Estimated by a model fitted to DFT

Si2N2O (space group Cmc21), P in place of one Si atom next to S replacing a N atom
functional: ML-estimated HSE06
remark: shallow levels aren't counted
+2/0 thermodynamic level (from VBM): 3.08 eV

monoclinic HfO2 (space group P21/c), extra F atom between lattice sites in the first coordination shell of a single Re atom replacing Hf
functional: ML-predicted HSE06
remark: shallow levels aren't counted
(-1/-2) level measured from the valence band maximum: 5.02 eV

low quartz (SiO2), F_i interstitial beside Ag in place of one Si atom
functional: ML-estimated HSE06
remark: shallow levels aren't counted
energy of the 0/-1 transition above the valence band top: 1.89 eV

4H-SiC (space group P63mc), Ba on C's site next to interstitial N
functional: surrogate HSE06
remark: shallow levels aren't counted
location of ε(-1/-2) above the valence band edge: 2.73 eV

h-BN, F on N's site next to I on N's site
functional: ML-HSE06
remark: shallow levels aren't counted
ε(+4/+2) referenced to the valence band edge: 1.17 eV

w-AlN, B_Al-Ni_i complex
functional: surrogate HSE06
remark: shallow levels aren't counted
position of the 0/-1 level above the VBM: 5.36 eV

molybdenite (MoS2) (space group P63/mmc), Ga replacing a S atom next to substitutional N on the S sublattice
functional: ML-estimated HSE06
remark: shallow levels aren't counted
+1/0 thermodynamic level (from VBM): 0.05 eV

diamond cubic Si (space group Fd-3m), nearest-neighbour pair of the Cl interstitial and interstitial Mn
functional: ML-estimated HSE06
remark: shallow levels aren't counted
ε(+1/0) above the valence band maximum: 0.75 eV

alpha-Al2O3 (space group R-3c), 1NN complex of Ni substituting for Al with Li at an interstitial site
functional: surrogate HSE06
remark: shallow levels aren't counted
position of the +2/+1 level above the VBM: 0.58 eV

β-Ga2O3, Ag_Ga substitutional defect with a single Li atom replacing Ga as its nearest neighbour
functional: ML-HSE06
remark: shallow levels aren't counted
0/-1 level relative to the VBM: 1.7 eV

wurtzite ZnO, Zr on Zn's site next to interstitial C
functional: estimated HSE06
remark: shallow levels aren't counted
+4/+3 charge-state transition energy above the VBM: 0.21 eV

rock-salt MgO, Fe-on-Mg substitution directly beside Ga occupying one Mg site
functional: ML-estimated HSE06
remark: shallow levels aren't counted
location of ε(-1/-2) above the valence band edge: 6.41 eV

zinc-blende CdTe, Sn in place of one Cd atom beside a Sn_Cd substitution
functional: estimated HSE06
remark: shallow levels aren't counted
+2/0 charge-state transition energy above the VBM: 0.93 eV

zinc-blende GaSb (space group F-43m), As on Ga's site next to Mg on Ga's site
functional: estimated HSE06
remark: shallow levels aren't counted
thermodynamic +1/0 level above the valence band: 0.47 eV

Hf0.5Zr0.5O2 in hafnia's polar orthorhombic form, with Hf and Zr in alternate (001) planes, complex of Mg on the Zr sublattice and Fe on the Zr sublattice at nearest-neighbour separation
functional: surrogate HSE06
remark: shallow levels aren't counted
position of the 0/-1 level above the VBM: 1.19 eV

rutile GeO2, La on Ge's site next to interstitial F
functional: ML-predicted HSE06
remark: shallow levels aren't counted
thermodynamic +1/0 level above the valence band: 0.4 eV